Interstitial H in ZrP2S6 (P42/m) (in the growth that favours it most) was studied in ML-r2SCAN with HSE06 band edges (remark: further charges may be stable), where its formation energy with Fermi level in mid gap equals 1.10 eV.
BaV2Co2SnP3 (P-1, #2) was studied in ML-DFT-r2SCAN, where its plasma frequency equals 1.57 eV.
Within ML-r2SCAN with hybrid band edges, an AlGaAs2 channel with an a-Zr0.8Y0.2O1.9 dielectric (remark: a learned potential made the glass; this method failed a lab check) is found to have an electron barrier of 0.90 eV.
the cubic Yb (111)/cubic SrF2 (111) interface was studied in ML-r2SCAN+rVV10 (remark: this method failed a lab check), where its work of separation equals 0.68 J/m².
a LiBaNi2Te4(112) slab (I-4, #82) was studied in ML-DFT-r2SCAN, where its surface energy equals 0.33 J/m2.
Within ML-r2SCAN+rVV10, the rhombohedral Ga2O3 (0001)/trigonal GeO2 (10-10) interface (remark: this method failed a lab check) is found to have a work of separation of 2.27 J/m².
Within ML-DFT-r2SCAN, PdAlTe4 (C2/m, #12) (remark: without LO-TO splitting) is found to have a highest zone-center phonon of 271 cm-1.
BaRa2Li3B9S18 (P-1, #2) was studied in ML-DFT-r2SCAN, where its predicted band gap equals 3.17 eV.
Fe on Y's site in BaY4Si5O17 (P21/m) was studied in ML-r2SCAN with HSE06 band edges (remark: further charges may be stable), where its transition level above valence band (0/-1) equals 3.59 eV.
glassy Ge–Sb–Se (21 at.% Ge, 38 at.% Sb and 41 at.% Se) was studied in ML-r2SCAN with HSE06's shift (remark: a learned potential made the glass; this method failed a lab check), where its predicted Tauc gap equals 0.61 eV.
Mg4TeSe3 (P3m1) (temperature: 300) was studied in ML-r2SCAN+rVV10, where its mean lattice thermal conductivity with one isotope of each element at 300 K by the Boltzmann equation in r2SCAN equals 12.4 W/(m K).
Within ML-r2SCAN+D3, glassy Sb–Se (14 at.% Sb and 86 at.% Se) (remark: a learned potential made the glass) is found to have a formation energy of 0.03 eV/atom.
Within ML-DFT-r2SCAN, the (211) surface of Ag4(SeO4)Te (P213) is found to have a surface energy of 0.34 J/m2.
Within ML-DFT-r2SCAN, a stack with a mixed oxide of boron (50%) and titanium (50%) between amorphous SiO2 and amorphous HfO2 (remark: a learned potential made the glass; this method failed a lab check; the HfO2 is largely crystalline) is found to have a threshold shift of -0.112 V.
Within ML-DFT-HSE06, K2ZrAs2 (Pmc21, #26) is found to have a predicted band gap of 1.20 eV.
CaRhMn3 (Pm-3m, #221) was studied in ML-DFT-r2SCAN, where its formation energy equals -0.16 eV/atom.